Estimated by a model fitted to DFT

Task: estimate the ML-r2SCAN+rVV10 result for trigonal Sb2Te (0001)/hexagonal LaCu2 (10-11).
Answer: ideal work of separation (W_sep) 1.8 J m⁻²

Q: What does ML-r2SCAN+rVV10 give for hexagonal MoN (10-10)/tetragonal BaTiO3 (100) (remark: this method failed a lab check: work of separation)?
A: The ideal work of separation (W_sep) is 2.3 J m⁻².

Task: estimate the ML-r2SCAN+rVV10 result for hexagonal Nb3S4 (10-10)/hexagonal Be (0001).
Answer: ideal work of separation (W_sep) 1.7 J m⁻²

Task: estimate the ML-r2SCAN+rVV10 result for orthorhombic InS (010)/cubic AlAs (110).
Answer: ideal work of separation (W_sep) 1.3 J m⁻²